Source of all values: a machine-learned model estimating the named method's output, not calculations or measurements. Some random noise has been added.

Q: What is the estimated hybrid DFT (HSE06) binding energy (positive if they attract) (between neutral defects) for a vacancy of O next to Sc on Al's site in α-Al2O3 (R-3c)? A: 0.3 eV.
The binding energy (positive if they attract) (between neutral defects) obtained with estimated hybrid DFT (HSE06) for a Sb_O-Fe_i pair in alpha-quartz SiO2 (P3_221, no. 154) is about 4.2 eV.
Note on interstitial gold complexed with a scandium atom occupying a magnesium lattice site in MgO (magnesium oxide): association energy (neutral defects, energy cost of separating the pair) with estimated hybrid DFT (HSE06) is 3.7 eV.
This section concerns a W-for-In substitution complexed with an interstitial Cl atom in indium(III) phosphide, whose pairing energy for neutral defects (energy released on pairing) in estimated hybrid DFT (HSE06) is about 0.7 eV.
The table lists the estimated hybrid DFT (HSE06) Eb (> 0 is attractive) for neutral pair from neutral constituents for Zn on Mo's site next to interstitial Mo in 2H-MoS2 (P63/mmc) as 2.1 eV.
In the estimated hybrid DFT (HSE06) description of a pair made of nitrogen on the oxygen site and vanadium on the titanium site in rutile titanium(IV) oxide (No. 136), the binding energy (positive if they attract) (between neutral defects) is 2.73 eV.
In the estimated hybrid DFT (HSE06) description of Cd(Be)-H(O) in wurtzite beryllium oxide (P6_3mc), the pair binding energy for neutral defects (energy released on pairing) is 1.4 eV.
The estimated hybrid DFT (HSE06) value of the E_b (energy released on pairing) for neutral defects for the F_C-Naᵢ associate in zinc-blende SiC is about 3.38 eV.
Modelling an O vacancy adjacent to a N-on-O substitution in InGaZnO₄ (No. 10, modeled as an ordered alloy) with estimated hybrid DFT (HSE06), one finds that the Eb for neutral defects (isolated defects minus complex) is about 1.7 eV.
Checked the estimated hybrid DFT (HSE06) binding energy (positive if they attract) (between neutral defects) for the Cl-Si pair (ClO–SiSr) in tetragonal strontium titanium trioxide and got 0.40 eV.
With the estimated hybrid DFT (HSE06) functional, the complex binding energy (positive if bound) for neutral defects for a vacancy of Sb next to Y on Ga's site in zinc-blende GaSb (F-43m) works out to 2.2 eV.
Turning to a pair of adjacent defects in ML WSe2 comprising an added Nb atom on top of the layer and Te at a site normally held by Se (remark: all defects neutral), the estimated hybrid DFT (HSE06) defect-pair binding energy amounts to about 0.76 eV.
For the binding energy (positive if they attract) (between neutral defects) for a Se_O-Sr_Y pair in cubic yttrium sesquioxide (Ia-3, no. 206), the estimated hybrid DFT (HSE06) value is about 0.89 eV.
Modelling a single Cu atom replacing Mo with a single Mo vacancy as its nearest neighbour in ML MoSe2 with estimated hybrid DFT (HSE06), one finds that the neutral binding energy (referenced to the two isolated neutral defects, positive if pairing is favoured) is 1.0 eV.
